Source of all values: a machine-learned model estimating the named method's output, not calculations or measurements. Some random noise has been added.

Evaluating the binding energy (positive if bound) for neutral defects for Sc at a substitutional site paired with H at a substitutional site in cubic diamond (C) with ML-predicted hybrid DFT (HSE06) gives 7.1 eV.
Method: ML-predicted hybrid DFT (HSE06); property: binding energy (neutral pair from neutral constituents, energy cost of separating the pair); structure: F on O's site next to Fe on Hf's site in HfO2 (Pca21); value: 5.4 eV.
The ML-predicted hybrid DFT (HSE06) result for the binding energy E$_{b}$ for neutral defects (positive if bound) of a vacancy of La next to interstitial Fe in hexagonal La2O3 (P-3m1) is 6.20 eV.
The table lists the ML-predicted hybrid DFT (HSE06) binding energy of the complex (isolated defects minus complex) for neutral pair from neutral constituents for interstitial F next to interstitial W in alpha-SnO (P4/nmm) as 0.65 eV.
With exchange and correlation described by ML-predicted hybrid DFT (HSE06), the Eb for neutral pair from neutral constituents (positive if bound) for a complex of a zinc interstitial defect and a hydrogen interstitial defect in 2H-WS2 (No. 194) is 0.9 eV.
For a system consisting of a Na interstitial defect adjacent to a Li-for-Ga substitution (Na_i–Li_Ga) in GaAs (gallium arsenide), the ML-predicted hybrid DFT (HSE06) binding energy (positive if they attract) (between neutral defects) is 1.94 eV.
Next is a selenium–tellurium defect pair (Se_C–Te_C) in 3C-CSi (F-43m), where ML-predicted hybrid DFT (HSE06) puts the E_bind (neutral defects, energy cost of separating the pair) at about 0.1 eV.
Our ML-predicted hybrid DFT (HSE06) estimate of the binding energy (positive if they attract) (between neutral defects) for a vacancy–bismuth defect pair (V(In)–Bi(As)) in CuAu-type In₀.₅Ga₀.₅As (ordered arrangement of the alloy atoms) is about 0.5 eV.
As for a nearest-neighbor Cu_i–Ba_Be pair in bromellite (BeO), the pairing energy (neutral defects, positive = bound) with ML-predicted hybrid DFT (HSE06) comes out at 1.2 eV.
For the association energy (neutral defects, isolated defects minus complex) of a ruthenium dopant on a tin site paired with a lithium interstitial in tetragonal SnO, ML-predicted hybrid DFT (HSE06) yields 2.0 eV.
Evaluating the binding energy (positive if they attract) (between neutral defects) for Ba on Be's site next to interstitial B in wurtzite BeO (P63mc) with ML-predicted hybrid DFT (HSE06) gives about 1.49 eV.
For the (Br<sub>N</sub>–V<sub>N</sub>) defect complex in β-Si<sub>3</sub>N<sub>4</sub> (No. 176), the complex binding energy for neutral pair from neutral constituents (positive means attraction) expected from ML-predicted hybrid DFT (HSE06) is 2.7 eV.
The value we adopt for the ML-predicted hybrid DFT (HSE06) pair binding energy (positive means attraction) for neutral defects of a pair made of the vanadium interstitial and the Ta interstitial in bromellite (BeO) is 0.2 eV.
What does ML-predicted hybrid DFT (HSE06) give for the binding energy (positive if they attract) (between neutral defects) of a vacancy of In next to Ca on In's site in zinc-blende InP (F-43m)? 1.0 eV.
The ML-predicted hybrid DFT (HSE06) data give the pairwise binding energy for a defect pair in MoTe2 monolayer with iron substituting for Te next to a single tantalum adatom (remark: all defects neutral) as 1.83 eV.
The ML-predicted hybrid DFT (HSE06) value of the E_bind (neutral pair from neutral constituents, positive means attraction) for the As_O–Zr_i complex in θ-Al2O3 (C2/m) is 5.8 eV.
Entry for Ca on Ge's site next to interstitial Hf in alpha-quartz GeO2 (P3121): ML-predicted hybrid DFT (HSE06) pair binding energy for neutral defects (positive if bound) = 7.65 eV.
[ML-predicted hybrid DFT (HSE06)] The binding energy (positive if they attract) (between neutral defects) for the bismuth-hydrogen pair (Bi<sub>Te</sub>–H<sub>Te</sub>) in zinc blende CdTe (F-43m) is about 0.4 eV.
